Surrogate-model predictions

Within ML-estimated r2SCAN+rVV10, rhombohedral BaTiF6(10-10)/cubic GeTe(111) is found to have a work of separation of 0.29 J/m².
Within ML-estimated r2SCAN+rVV10, bcc V(100)/tetragonal Nb4N5(001) is found to have a work of separation of 5.1 J/m².
tetragonal VNi3(101)/orthorhombic CaBr2(010) was studied in ML-estimated r2SCAN+rVV10 (remark: this method failed a lab check: work of separation), where its work of separation equals 0.93 J/m².
Within ML-estimated r2SCAN+rVV10, cubic VH2(110)/cubic BaTe(100) (remark: this method failed a lab check: work of separation) is found to have a work of separation of 0.76 J/m².
Within ML-estimated r2SCAN+rVV10, η′-Cu6Sn5(110)/rhombohedral Sb(01-15) is found to have a work of separation of 1.01 J/m².
tetragonal ThOS(001)/tetragonal PrOCl(001) was studied in ML-estimated r2SCAN+rVV10, where its work of separation equals 0.98 J/m².
Within ML-estimated r2SCAN+rVV10, cubic LaTe(100)/CsCl-type YbIn(111) is found to have a work of separation of 1.18 J/m².
B-type pentoxide-type Ta2O5(111) with a CuPd(110) overlayer was studied in ML-estimated r2SCAN+rVV10 (remark: this method failed a lab check: a work of adhesion's change between two substrates), where its work of separation equals 1.09 J/m².